Machine-learning estimates, not calculations

[ML-predicted r2SCAN+rVV10] orthorhombic K2SO4(001) covered by hexagonal YGa2(0001) (remark: this method failed a lab check: work of separation): work of separation = 0.65 J/m²
[ML-predicted r2SCAN+rVV10] cubic MgAg(100) covered by 3C-Ag(100): work of separation = 1.99 J/m²